According to ML-HSE, CaMg(GeO3)2 in R-3 has a clamped-ion dielectric permittivity ε(∞) of 3.13.
According to ML-r2SCANh, magnesium tetraborate in Ama2 has a clamped-ion dielectric permittivity ε(∞) of 2.84.
According to ML-r²SCAN, Ba2DyBiO6 in Fm-3m has an electronic contribution to the dielectric constant from r2SCAN of 4.36.
According to ML-HSE, Cd2AsI in P3m1 has a clamped-ion dielectric permittivity ε(∞) of 6.83.
At the ML-r²SCAN level, ordered In0.5Al0.5CoO3 in C2/c shows a clamped-ion dielectric permittivity ε(∞) of 5.29.
At the ML-HSE level, ordered MgTe0.5Se0.5As in I-4m2 shows a clamped-ion dielectric permittivity ε(∞) of 7.61.
According to ML-r²SCAN, BeSi2C3 in P63/mmc has an electronic contribution to the dielectric constant from r2SCAN of 7.18.
At the ML-HSE level, SrAgInF6 in P42nm shows a clamped-ion dielectric permittivity ε(∞) of 2.13.